Output of a DFT surrogate for materials that may not exist:

| Formula | Symmetry | Theory | A_U |
|---|---|---|---|
| Ni3Au4 | Amm2, No. 38 | ML-r²SCAN | 0.9 |
| NbZrAl2 | P4/mmm, No. 123 | ML-r²SCAN | 4 |
| Sr2La2Co5Cu3O16 | P-62m, No. 189 | ML-r2SCAN+U | 0.10 |
| Sr3Al3Pb2SbO14 | P321, No. 150 | ML-r²SCAN | 0.23 |
| ScHfRhGa | P4mm | ML-r²SCAN | 1.5 |
| Sc7GaGe12 | P-6m2 | ML-r²SCAN | 0.4 |
| K2La2Re3O10 | I4/mmm, No. 139 | ML-r²SCAN | 1.0 |
| NbPt2Zn | Fm-3m, No. 225 | ML-r²SCAN | 17 |
| PrYAs2 | R-3m, No. 166 | ML-r²SCAN | 0.6 |
| Ba2Pt4MgGe3 | P-4m2, No. 115 | ML-r²SCAN | 2.5 |
| BaAu2InZn | I-4m2, No. 119 | ML-r²SCAN | 1.3 |
| Co5B2 | Cmmm, No. 65 | ML-r²SCAN | 0.7 |
| TmCa3Ga7 | R-3c, No. 167 | ML-r²SCAN | 0.28 |
| Sr2RhPdIn4 | Amm2 | ML-r²SCAN | 1.0 |
| YSc2GeB | P4/mmm, No. 123 | ML-r²SCAN | 0.22 |
| Ba4PtO6 | F222 | ML-r²SCAN | 0.3 |
| Cu3GeSe2O2 | Fmm2, No. 42 | ML-r²SCAN | 1.4 |
| SrMnO2 | P63mc | ML-r²SCAN | 0.4 |
| La4AgAl3 | Pmm2, No. 25 | ML-r²SCAN | 2.2 |
| LaPd3 | R-3m, No. 166 | ML-r²SCAN | 0.5 |
| Tc4Mn | I4/m, No. 87 | ML-r²SCAN | 0.5 |
| B2CuZn3 | Pmm2, No. 25 | ML-r²SCAN | 1.2 |
| Cu4MnAu | F-43m, No. 216 | ML-r²SCAN | 0.06 |
| La3VBi | P63/mmc, No. 194 | ML-r2SCAN+rVV10 | 0.4 |
| Al3Cr8W5 | R-3c, No. 167 | ML-r²SCAN | 0.07 |
| Cs3CrSe2S2 | Fmm2, No. 42 | ML-r²SCAN | 0.8 |
| Y2MgAl3 | R-3m, No. 166 | ML-r²SCAN | 0.05 |
| TiPt3Cu2 | Cmmm, No. 65 | ML-r²SCAN | 0.7 |
| Ti2Al3Ga2Si5 | Cmce, No. 64 | ML-r²SCAN | 0.19 |
| Mg4Bi3 | C2/m, No. 12 | ML-r²SCAN | 1.7 |
| Ba2LuO3Br | P4/nmm | ML-r²SCAN | 0.9 |
| Cu2AlGeTe4 | Pmn21, No. 31 | ML-r2SCAN+rVV10 | 0.6 |